Estimates, from a fitted model

Columns: ML-estimated lattice constant a [Å]; ML-estimated thermal conductivity [W/(m K)]
ZrCd (space group #194) = 3.202, 28.3
Cs8Al5H15 (space group Fd-3) = 10.62, 1.38
Sc₂Ni₃Ge (space group #194) = 5.416, 18.9
NiCo₂ (space group #225) = 3.228, 141
Lu₀.₄₈Dy₀.₅₂VO₄ (space group #141) = 7.16, 6.8
Ba₄Ta₃HO₁₂ (space group #186) = 5.824, 1.67
Ca₄I₆O (space group #186) = 8.84, 0.77
ScNi₁₂ (space group #139) = 7.01, 57